Estimated by a model fitted to DFT

## Al(111) on LaScO3(010) (orthorhombic perovskite structure)
ML-estimated r2SCAN+rVV10 results
remark: this method failed a lab check: a work of adhesion's change between two substrates
work of separation: 1.4 J/m²

## Ti₃AlC₂ (0001) (P6₃/mmc)/CaSnO₃ (0001) (R3̄) stack
ML-estimated r2SCAN+rVV10 results
remark: this method failed a lab check: work of separation
work of separation: 2.9 J/m²

## W₅Si₃ (110) (I4/mcm)/In (110) (I4/mmm) stack
ML-estimated r2SCAN+rVV10 results
work of separation: 2.4 J/m²

## YH₂ (111) (Fm3̄m)/CoSi₂ (111) (Fm3̄m) stack
ML-estimated r2SCAN+rVV10 results
work of separation: 2.7 J/m²

## Cu (001) on Ti₅Si₃ (101̄0)
ML-estimated r2SCAN+rVV10 results
remark: this method has passed no lab check, and failed one on pairs that react
work of separation: 3.8 J/m²

## Mg (0001) (P6₃/mmc)/GeO₂ (101̄1) (P3₁21) stack
ML-estimated r2SCAN+rVV10 results
remark: this method failed a lab check: work of separation
work of separation: 2.3 J/m²

## V (100) (Im3̄m)/PdAs₂ (100) (Pa3̄) stack
ML-estimated r2SCAN+rVV10 results
work of separation: 4 J/m²

## Pm-3m BaNbO3(110) on P21/m Ta2Se3(10-1)
ML-estimated r2SCAN+rVV10 results
work of separation: 0.9 J/m²

## P6/mmm SrPd5(10-10) on I41/a BaMoO4(001)
ML-estimated r2SCAN+rVV10 results
remark: this method failed a lab check: work of separation
work of separation: 0.9 J/m²

## FeAl₆ (001) (Cmcm)/SrMg₂N₂ (0001) (P3̄m1) stack
ML-estimated r2SCAN+rVV10 results
remark: this method failed a lab check: work of separation
work of separation: 2 J/m²

## Co (0001) (P6₃/mmc)/Ti₃O (101̄1) (P3̄1c) stack
ML-estimated r2SCAN+rVV10 results
work of separation: 4.1 J/m²

## Sn (110) (I4₁/amd)/CsICl₂ (123̄2) (R3̄m) stack
ML-estimated r2SCAN+rVV10 results
remark: this method failed a lab check: work of separation
work of separation: 0.3 J/m²

## Ni₃N (0001) (P6₃22)/Mo₂B (001) (I4/mcm) stack
ML-estimated r2SCAN+rVV10 results
work of separation: 5 J/m²

## P63/mmc Sr(0001) on P6/mmm YSi2(10-11)
ML-estimated r2SCAN+rVV10 results
work of separation: 1.5 J/m²

## Fm-3m Al(110) on C2/m TiO(201)
ML-estimated r2SCAN+rVV10 results
work of separation: 1.9 J/m²

## Ru₇B₃ (112̄0) (P6₃mc)/ScAuSn (110) (F4̄3m) stack
ML-estimated r2SCAN+rVV10 results
remark: this method failed a lab check: work of separation
work of separation: 3.8 J/m²

## YSi₂ (101) (I4₁/amd)/Co₂FeAl (110) (Fm3̄m) stack
ML-estimated r2SCAN+rVV10 results
work of separation: 3.3 J/m²

## P63/mmc Tm(0001) on Cmcm ZrSi2(010)
ML-estimated r2SCAN+rVV10 results
work of separation: 3.7 J/m²

## Pm-3m NbRh3(100) on Fm-3m Fe3Si(100)
ML-estimated r2SCAN+rVV10 results
work of separation: 5.7 J/m²

## BaMoO₃ (100) (Pm3̄m)/Mo₂GaC (0001) (P6₃/mmc) stack
ML-estimated r2SCAN+rVV10 results
work of separation: 3.2 J/m²

## KBr (110) (Fm3̄m)/SrTiO₃ (110) (Pm3̄m) stack
ML-estimated r2SCAN+rVV10 results
work of separation: 0.6 J/m²

## P63/mmc MnAs(10-10) on P-3m1 La2O3(01-11)
ML-estimated r2SCAN+rVV10 results
remark: this method failed a lab check: work of separation
work of separation: 0.8 J/m²

## Pd (111) on CoSi (110)
ML-estimated r2SCAN+rVV10 results
remark: this method has passed no lab check, and failed one on pairs that react
work of separation: 3.9 J/m²

## Zn₂SnO₄ (101) (Imma) [spinel (111)]/V₂O₅ (001) (P2₁/m) stack
ML-estimated r2SCAN+rVV10 results
work of separation: 0.5 J/m²